Machine-learning estimates, not calculations

I4/mcm Cr5B3(101) on I4/m CsAgO(110); ML-estimated r2SCAN+rVV10 (remark: this method failed a lab check: work of separation); work of interfacial separation 1.8 J m⁻²
InTaO$_4$ (010) [P2/c]/Si$_2$N$_2$O (110) [Cmc2$_1$]; ML-estimated r2SCAN+rVV10; work of interfacial separation 2.8 J m⁻²
WC (10$\bar{1}$0) [P$\bar{6}$m2]/CuAlTe$_2$ (110) [I$\bar{4}$2d]; ML-estimated r2SCAN+rVV10 (remark: this method failed a lab check: work of separation); work of interfacial separation 1.4 J m⁻²
Immm V3B4(001) on P-6m2 MoC(10-10); ML-estimated r2SCAN+rVV10; work of interfacial separation 7.1 J m⁻²
CuS (0001) [P6$_3$/mmc]/CaPtO$_3$ (010) [Cmcm]; ML-estimated r2SCAN+rVV10 (remark: this method failed a lab check: work of separation); work of interfacial separation 2 J m⁻²
Cr (100) [Im$\bar{3}$m]/Co$_2$FeAl (100) [Fm$\bar{3}$m]; ML-estimated r2SCAN+rVV10; work of interfacial separation 4.2 J m⁻²
B (10$\bar{1}$1) [R$\bar{3}$m]/NbFeSb (110) [F$\bar{4}$3m]; ML-estimated r2SCAN+rVV10; work of interfacial separation 3.2 J m⁻²
Pt$_3$Si (110) [C2/m]/Cd (0001) [P6$_3$/mmc]; ML-estimated r2SCAN+rVV10; work of interfacial separation 2.2 J m⁻²